Learned estimates of DFT results (not simulated directly):

When Li4NiSn8Ge3 (P63/mmc) is calculated with ML-r2SCAN, the shear modulus is 25.6 GPa.

We ran ML-r2SCAN on Mn3NbCr2Mo3P7 (R-3, rhombohedral) and found that its plasma frequency is 1.84 eV.

We ran ML-r²SCAN with HSE06's shift on amorphous Al0.73Zr0.22Si0.05O1.36N0.19 (remark: a learned potential made the glass; this method failed a lab check) and found that its estimated Tauc gap is 4.67 eV.

When Al(111) in contact with Y2Si2O7(111) (thortveitite structure) is calculated with ML-r²SCAN+rVV10 (remark: this method failed a lab check), the work of separation is 0.83 J/m².